# ML estimates for materials that may not exist

[ML-r2SCAN+rVV10] melt-quenched amorphous Sb-S-Ge (29 at.% S and 7 at.% Ge, balance Sb) (remark: a learned potential made the glass): ρ = 5.20 g/cm^3
[ML-r2SCAN+rVV10] amorphous Ta81Ir19 oxide (remark: a learned potential made the glass): ρ = 7.67 g/cm^3
[ML-r2SCAN+rVV10] melt-quenched amorphous Se-Ge-In-Sb (10 at.% Ge, 9 at.% In and 5 at.% Sb, balance Se) (remark: a learned potential made the glass): ρ = 4.65 g/cm^3
[ML-r2SCAN+rVV10] amorphous Zn56Sn22Ga22 oxide (remark: a learned potential made the glass): ρ = 5.83 g/cm^3
[ML-r2SCAN+rVV10] amorphous Al38Ti33Ge29 oxide (remark: a learned potential made the glass): ρ = 3.76 g/cm^3
[ML-r2SCAN+rVV10] melt-quenched amorphous Ba-Ti-O (cation ratio Ba:Ti = 53:47) (remark: a learned potential made the glass): ρ = 4.70 g/cm^3
[ML-r2SCAN+rVV10] melt-quenched amorphous Ge-As-Mg-Sb (29 at.% As, 22 at.% Mg and 16 at.% Sb, balance Ge) (remark: a learned potential made the glass): ρ = 4.82 g/cm^3
[ML-r2SCAN+rVV10] melt-quenched amorphous (Te0.58Ti0.24Ge0.18)O2 (remark: a learned potential made the glass): ρ = 4.96 g/cm^3